Within ML-r2SCAN, the (110) surface of C15H14BrNO4 (P1) is found to have a surface energy of 0.06 J/m2.
Within ML-r2SCAN, the Zr3CoZn(010) surface (Pnn2) is found to have a surface energy of 1.66 J/m2.
the PdGaIn(10-11) surface (R-3m) was studied in ML-r2SCAN, where its surface energy equals 0.85 J/m2.
the SeZnBi2(110) surface (I4/mmm) was studied in ML-r2SCAN+rVV10, where its surface energy equals 0.31 J/m2.
Within ML-r2SCAN+rVV10, the Y3TeI7(10-13) surface (P3m1) is found to have a surface energy of 0.24 J/m2.
Within ML-r2SCAN, the gallium sesquiselenide(130) surface (Imm2) is found to have a surface energy of 0.41 J/m2.
Within ML-r2SCAN+rVV10, the Ga3BiSbAs2(172) surface (Pmn2_1) is found to have a surface energy of 0.61 J/m2.
The (02-21) surface of ZnGa5 (R-3c) was studied in ML-r2SCAN, where its surface energy equals 0.48 J/m2.
Within ML-r2SCAN, the (211) surface of SbCu3Al4 (Im-3m) is found to have a surface energy of 0.52 J/m2.
Within ML-r2SCAN, the Nb3Cu(20-21) surface (P6_3/mmc) is found to have a surface energy of 2.28 J/m2.
Within ML-r2SCAN, the Ba2RhPdMo6(101) surface (Immm) is found to have a surface energy of 1.17 J/m2.
Within ML-r2SCAN+rVV10, the diarsenic trisulfide(610) surface (Pnma) is found to have a surface energy of 0.23 J/m2.